Estimated by a model fitted to DFT

Within surrogate r2SCAN+rVV10, trigonal MgBe2N2 (0001) grown on columbite MgNb2O6 (100) is found to have an ideal work of separation (W_sep) of 1.33 J m⁻².

cubic Laves phase YNi2 (111) grown on fcc Cu (100) was studied in surrogate r2SCAN+rVV10, where its ideal work of separation (W_sep) equals 3.09 J m⁻².

Within surrogate r2SCAN+rVV10, cubic Pd3Sn (111) grown on hexagonal MoC (11-20) is found to have an ideal work of separation (W_sep) of 3.55 J m⁻².

Within surrogate r2SCAN+rVV10, Pm-3m ScPd3(100) on Cmcm NiB(111) is found to have an ideal work of separation (W_sep) of 3.6 J m⁻².

the Na (110)–La-terminated La2SiO5 (010) (X1 oxyorthosilicate structure) interface was studied in surrogate r2SCAN+rVV10 (remark: this method failed a lab check: a work of adhesion's change between two substrates), where its separation work equals 0.49 J m⁻².

cubic ZrMo2 (100) grown on cubic AuZn (111) was studied in surrogate r2SCAN+rVV10, where its ideal work of separation (W_sep) equals 3.72 J m⁻².

Within surrogate r2SCAN+rVV10, fcc Co (100) grown on trigonal Co2AlSi2 (11-20) is found to have an ideal work of separation (W_sep) of 3.86 J m⁻².

Within surrogate r2SCAN+rVV10, the Ru (0001)–CoSi (001) (FeSi structure) interface (remark: this method has passed no lab check, and failed one on pairs that react) is found to have a separation work of 4.36 J m⁻².

tetragonal NbAs (103) grown on orthorhombic HfSi (001) was studied in surrogate r2SCAN+rVV10, where its ideal work of separation (W_sep) equals 2.18 J m⁻².

Within surrogate r2SCAN+rVV10, tetragonal MnGa (001) grown on tetragonal ZrAl3 (001) is found to have an ideal work of separation (W_sep) of 3.96 J m⁻².

Within surrogate r2SCAN+rVV10, A15 Cr3Si (100) grown on α-W (110) is found to have an ideal work of separation (W_sep) of 5.1 J m⁻².

Within surrogate r2SCAN+rVV10, hexagonal AlB2 (10-11) grown on tetragonal CuGaSe2 (101) (remark: this method failed a lab check: work of separation) is found to have an ideal work of separation (W_sep) of 1.04 J m⁻².

Within surrogate r2SCAN+rVV10, tetragonal FePt (101) grown on orthorhombic TaVO5 (100) (remark: this method failed a lab check: work of separation) is found to have an ideal work of separation (W_sep) of 0.57 J m⁻².

P-6m2 WC(11-20) on C2/m Ni3Sn4(100) was studied in surrogate r2SCAN+rVV10, where its ideal work of separation (W_sep) equals 4.33 J m⁻².

D03 Fe3Si (110) grown on rhombohedral Pt2Te3 (0001) was studied in surrogate r2SCAN+rVV10, where its ideal work of separation (W_sep) equals 1.31 J m⁻².

cubic YZn (110) grown on cubic SrF2 (111) was studied in surrogate r2SCAN+rVV10 (remark: this method failed a lab check: work of separation), where its ideal work of separation (W_sep) equals 0.83 J m⁻².